Surrogate-model predictions

## HfZrO4 in Pc, Al_Zr-Re_Zr pair, an ordered alloy
ML-estimated HSE06 results
remark: shallow levels aren't counted
energy of the +1/0 transition above the valence band top: 3.05 eV

## θ-Al2O3, one Al atom in an interstitial position directly beside the O vacancy
surrogate HSE06 results
fixed-charge binding energy for v_O(0) + Al_i(+2) → v_O–Al_i(+2): 1.97 eV

## silicon, complex of an In atom occupying a Si site and Zn in place of one Si atom
ML-predicted HSE06 results
binding energy with pair and constituents neutral: 1.47 eV

## m-HfO2, nearest-neighbour pair of one Li atom in an interstitial position and one H atom in an interstitial position
ML-HSE06 results
remark: shallow levels aren't counted
thermodynamic charge transition level (+2/0) from the valence band: 3.71 eV